Output of a DFT surrogate for real and hypothetical materials:

crystal, symmetry, functional, hydrostatic bulk modulus [GPa]
ZrNb(PO4)3, R3c, ML-r²SCAN, 89
Ba2LaMoO6, C2/m, ML-r²SCAN+U, 125
CuSn3S8, R-3, ML-r²SCAN, 45
CrMn6AlN2, "P4/mmm, No. 123", ML-r²SCAN, 115
Zn4Cu2Pd3S13, R3m, ML-r²SCAN, 82
Y3Rh2WIn3, "P-62m, No. 189", ML-r²SCAN, 102
LaRu2TaW, Cmcm, ML-r²SCAN, 159
Sr2SnNi2, "P4/mbm, No. 127", ML-r²SCAN, 48
BaPtPd6, "Cmcm, No. 63", ML-r²SCAN, 124
SnP2S6, R3, ML-r²SCAN+rVV10, 17
Ca4In12Ir3Rh5, "Pmma, No. 51", ML-r²SCAN, 93
Ba2Ta5O9, P4/mmm, ML-r²SCAN, 207
La3Ru7, "P21/m, No. 11", ML-r²SCAN, 127
Tl(BrO3)3, "R-3, No. 148", ML-r²SCAN+rVV10, 25
CaMg3Ag4, "P4/mmm, No. 123", ML-r²SCAN, 57
NbCoAl, "Amm2, No. 38", ML-r²SCAN, 176
HfCoNi5Ir, "P4/mmm, No. 123", ML-r²SCAN, 217
BaNb18TlO3, "Cm, No. 8", ML-r²SCAN+rVV10, 126
Mg2AgGa7, "P-4m2, No. 115", ML-r²SCAN, 65
SrLaTi, C2/m, ML-r²SCAN+rVV10, 21
Cu2Se3, "Cmc21, No. 36", ML-r²SCAN+rVV10, 49
ZrHf2C2, "R-3m, No. 166", ML-r²SCAN, 158
Ag2SeO4, Pbam, ML-r²SCAN, 75
V2Co3Ni3, Pmmm, ML-r²SCAN, 210
Sr2BiNiTe6, "P21/c, No. 14", ML-r²SCAN+U, 38
Ti2GeSi, "Amm2, No. 38", ML-r²SCAN, 144
CaLaMg4Zn8, "P63/mmc, No. 194", ML-r²SCAN, 58
MnRuO6, Cmc21, ML-r²SCAN, 50
La2Pt3Au4, "Fmmm, No. 69", ML-r²SCAN, 135
Y2AlSi2, "P4/mbm, No. 127", ML-r²SCAN, 90
ZrCr2O8, "P-31c, No. 163", ML-r²SCAN+rVV10, 22
Ti5Ge4, "I-42d, No. 122", ML-r²SCAN, 131